Machine-learning estimates, not calculations

formula & space group & case & theory & result \\
\hline
monoclinic hafnium dioxide & - & Cuᵢ–Feᵢ & estimated HSE & association energy for Cuᵢ⁻ + Feᵢ⁰ -> (Cuᵢ–Feᵢ)⁻ (isolated defects minus complex) 0.64 eV \\
4H-SiC & P63mc & B on C's site next to interstitial Ni & surrogate HSE & association energy for B_C⁻ + Niᵢ⁰ -> (B_C–Niᵢ)⁻ (isolated defects minus complex) 0.47 eV \\
alpha-aluminium oxide & - & Mn_Al–Zr_Al & ML-HSE & association energy for Mn_Al²⁻ + Zr_Al⁻ -> (Mn_Al–Zr_Al)³⁻ (isolated defects minus complex) 0.48 eV \\
romarchite (stannous oxide) & - & Cd_Sn–Cuᵢ & ML-predicted HSE & association energy for EF at the VBM (isolated defects minus complex) 0.21 eV \\
α-quartz silicon dioxide & - & Nb_Si–Cuᵢ & ML-estimated HSE & association energy for EF at the VBM (isolated defects minus complex) -1.35 eV \\
diamond-cubic Ge & Fd-3m & Fe on Ge's site next to interstitial H & ML-HSE & association energy for EF at the CBM (isolated defects minus complex) 0.62 eV \\
diamond (carbon) & - & Sn_C–Fᵢ & ML-estimated HSE & association energy for neutral defects (isolated defects minus complex) 1.04 eV \\
rhombohedral lanthanum aluminum oxide & R3̄c, no. 167 & Si_Al–Zn_Al & surrogate HSE & association energy for EF at midgap (isolated defects minus complex) 0.29 eV \\
zinc-blende gallium(III) phosphide & - & In_Ga–Li_Ga & ML-predicted HSE & association energy for neutral defects (isolated defects minus complex) 0.1 eV \\
zinc-blende boron nitride & - & Si_B–Zr_B & surrogate HSE & association energy for EF at the CBM (isolated defects minus complex) 1.58 eV \\
wurtzite gallium(III) nitride & P6₃mc, no. 186 & I_N–Hᵢ & ML-predicted HSE & association energy for I_N²⁺ + Hᵢ⁻ -> (I_N–Hᵢ)⁺ (isolated defects minus complex) 1.7 eV \\
hexagonal lanthanum(III) oxide & - & Ge_La–Se_O & estimated HSE & association energy for neutral defects (isolated defects minus complex) 1.13 eV \\
wurtzite aluminium nitride & P6₃mc, no. 186 & Fe_Al–Te_N & estimated HSE & association energy for Fe_Al⁻ + Te_N⁰ -> (Fe_Al–Te_N)⁻ (isolated defects minus complex) 1.27 eV \\
monoclinic ZrO2 & P21/c & Y on Zr's site next to interstitial O & ML-HSE & association energy for neutral defects (isolated defects minus complex) 1.01 eV \\
β-gallia & C2/m, no. 12 & Va_Ga–Nᵢ & ML-estimated HSE & association energy for Va_Ga²⁻ + Nᵢ⁺ -> (Va_Ga–Nᵢ)⁻ (isolated defects minus complex) 3.37 eV \\
hafnium orthosilicate & I4₁/amd, no. 141 & Br_O–C_Hf & ML-predicted HSE & association energy for Br_O⁺ + C_Hf⁰ -> (Br_O–C_Hf)⁺ (isolated defects minus complex) 1.85 eV \\
zinc-blende aluminium arsenide & F4̄3m, no. 216 & Ga_Al–N_As & ML-HSE & association energy for Ga_Al⁰ + N_As⁰ -> (Ga_Al–N_As)⁰ (isolated defects minus complex) 0.06 eV \\
wurtzite zinc(II) oxide & P6₃mc, no. 186 & Al_Zn–Te_O & ML-HSE & association energy for Al_Zn⁺ + Te_O⁰ -> (Al_Zn–Te_O)⁺ (isolated defects minus complex) -0.04 eV \\
rutile germanium oxide & - & Li_Ge–Liᵢ & ML-estimated HSE & association energy for EF at midgap (isolated defects minus complex) 2.16 eV \\
α-calcium difluoride & - & Lu_Ca–Va_Ca & surrogate HSE & association energy for EF at the CBM (isolated defects minus complex) -0.22 eV \\
cubic yttrium(III) oxide & Ia3̄, no. 206 & W_Y–Hᵢ & ML-HSE & association energy for EF at the CBM (isolated defects minus complex) 0 eV \\
ZrSiO4 & I41/amd & Ti on Zr's site next to a vacancy of Si & estimated HSE & association energy for Ti_Zr⁺ + Va_Si⁰ -> (Ti_Zr–Va_Si)⁺ (isolated defects minus complex) 0.78 eV \\
magnesia & Fm3̄m, no. 225 & Va_Mg–Niᵢ & surrogate HSE & association energy for Va_Mg²⁻ + Niᵢ⁰ -> (Va_Mg–Niᵢ)²⁻ (isolated defects minus complex) 1.01 eV \\
diamond cubic Si & Fd-3m & P on Si's site next to interstitial H & surrogate HSE & association energy for P_Si⁺ + Hᵢ⁺ -> (P_Si–Hᵢ)²⁺ (isolated defects minus complex) -0.48 eV \\
indium gallium zinc oxide & P2/m, no. 10 & Si_In–Va_Zn, an ordered alloy & ML-predicted HSE & association energy for neutral defects (isolated defects minus complex) 2.54 eV \\
2H-molybdenum(IV) sulfide & P6₃/mmc, no. 194 & Ca_Mo–Hᵢ & ML-HSE & association energy for EF at the CBM (isolated defects minus complex) 0.66 eV \\
zinc-blende ZnSe & - & C_Zn–Fᵢ & ML-predicted HSE & association energy for C_Zn²⁺ + Fᵢ⁻ -> (C_Zn–Fᵢ)⁺ (isolated defects minus complex) 1.37 eV \\
zinc-blende gallium(III) arsenide & F4̄3m, no. 216 & Cu_Ga–Fᵢ & ML-estimated HSE & association energy for Cu_Ga²⁻ + Fᵢ⁻ -> (Cu_Ga–Fᵢ)³⁻ (isolated defects minus complex) -0.59 eV \\
wurtzite beryllia & - & Hf_Be–Ta_Be & estimated HSE & association energy for neutral defects (isolated defects minus complex) 2.27 eV \\
hafnium zirconate & Pc, no. 7 & Ga_Hf–Sb_Hf, an ordered alloy & estimated HSE & association energy for neutral defects (isolated defects minus complex) 3.74 eV \\
tetragonal strontium titanium oxide & I4/mcm, no. 140 & P_Ti–Va_O & ML-HSE & association energy for EF at midgap (isolated defects minus complex) 0.23 eV \\
zinc-blende gallium(III) antimonide & F4̄3m, no. 216 & Sn_Ga–Feᵢ & ML-estimated HSE & association energy for Sn_Ga⁺ + Feᵢ⁺ -> (Sn_Ga–Feᵢ)²⁺ (isolated defects minus complex) -0.24 eV \\